{"formula": "Ga2CaO4", "sg": "No. 62", "case": "vacant Ca site", "xc": "an ML model of the study of a defect (r2SCAN, against HSE06's band edges, with one trapped carrier's self-interaction removed)", "remark": "further charges may be stable", "defect's formation energy in mid-gap, under the growth that favours it [eV]": 0.69}
{"formula": "AgYGe2Te4", "sg": "No. 160", "case": "Ti-for-Ag substitution, in the growth environment that most promotes this defect", "xc": "ML-r2SCAN+rVV10 with HSE06 band edges", "remark": "further charges may be stable", "formation energy with Fermi level in mid gap [eV]": 1.45}
{"formula": "C5H5N9O6", "sg": "P-1", "case": "H vacancy, in the growth that favours it most", "xc": "ML-r2SCAN+rVV10 with HSE06 band edges", "remark": "further charges may be stable", "formation energy with Fermi level in mid gap [eV]": 1.23}
{"formula": "ThAg2BaSeS3", "sg": "No. 1", "case": "vacant Th site, in the growth environment that most promotes this defect", "xc": "ML-r2SCAN+rVV10 with HSE06 band edges", "remark": "further charges may be stable", "formation energy with Fermi level in mid gap [eV]": 0.94}
{"formula": "In2Sc4O9", "sg": "No. 165", "case": "Sn-for-In substitution, in the growth environment that most promotes this defect", "xc": "ML-r2SCAN with HSE06 band edges", "remark": "further charges may be stable", "formation energy with Fermi level in mid gap [eV]": -0.56}
{"formula": "Al2Sr3P4", "sg": "No. 15", "case": "Li-for-Sr substitution, in the growth environment that most promotes this defect", "xc": "ML-r2SCAN with HSE06 band edges", "remark": "further charges may be stable", "formation energy with Fermi level in mid gap [eV]": 0.54}
{"formula": "Nb2Ba5O10", "sg": "No. 36", "case": "vacant Nb site, in the growth environment that most promotes this defect", "xc": "ML-r2SCAN with HSE06 band edges", "remark": "further charges may be stable", "formation energy with Fermi level in mid gap [eV]": 1.84}
{"formula": "HfBaSi3O9", "sg": "No. 188", "case": "Yb-for-Ba substitution, in the growth environment that most promotes this defect", "xc": "ML-r2SCAN with HSE06 band edges", "remark": "further charges may be stable", "formation energy with Fermi level in mid gap [eV]": 0.89}